Estimates, from a fitted model

# ML-estimated heat of formation [eV/atom]; ML-estimated Debye temperature [kelvin]; ML-estimated indentation hardness [gigapascals]
RbPCl6: -1.14, 160, 0.8
Cr2Ga: -0.06, 530, 4.5
Sc2Sb5: -0.59, 241, 2.6
zirconium tetrabromide: -1.58, 127, 0.73
Sb2S4Ge: -0.31, 223, 1.2
V2Ni3: -0.15, 463, 3.8
O5Sm2Ti: -3.69, 436, 8
Ga2O5Si: -2.61, 603, 10
Y4Ga23Si6: -0.30, 304, 4.4
rubidium hexafluorostannate: -2.97, 218, 1.0
Sn2Te3S2: -0.29, 167, 0.8
Rb3ClF2: -2.65, 207, 0.25
B2Ni: -0.15, 743, 19
ZnBi2 (I4122): -0.02, 141, 1.4
CaSb6: -0.29, 182, 1.3
OsPt (#221): 0.09, 351, 2.9
HfAl0.7Zn2.3: -0.36, 330, 4.9
CaTi6Si11: -0.59, 652, 11
CaHfBr6: -1.93, 138, 0.8
KPS3F8: -2.05, 183, 1.2
SnS4: -0.30, 211, 1.5
In0.87Ga0.13N: -0.16, 404, 8
Cs2LiCeCl6: -2.49, 184, 1.0
CaCuPHO5: -2.26, 478, 6.1